Approximate values from a learned model for real and hypothetical materials:

Q: What does ML-r2SCAN+U give for EuMo(PO4)2 (P-1)?
A: The current spin polarization is 100 %.

Q: What does ML-r2SCAN meta-GGA give for YMg6Cu9Si5Ir2 (P3m1)?
A: The current spin polarization is 8 %.

Task: estimate the ML-r2SCAN meta-GGA result for MgAl6GaCoRh6 (P3m1).
Answer: current spin polarization 11 %

Q: What does ML-r2SCAN meta-GGA give for ZrPtCuZn (F-43m)?
A: The current spin polarization is 0 %.

Task: estimate the ML-r2SCAN meta-GGA result for CrRhRu4 (Pmmm).
Answer: current spin polarization -1 %

Task: estimate the ML-r2SCAN meta-GGA result for Tb18Th4Cd2Ni3 (Pmn21) (remark: 4f moments left out).
Answer: current spin polarization 1 %

Q: What does ML-r2SCAN meta-GGA give for Cr2Pd4GaSb (R-3m)?
A: The current spin polarization is 15 %.

Task: estimate the ML-r2SCAN meta-GGA result for Hf3AuRu2 (P-31m).
Answer: current spin polarization 10 %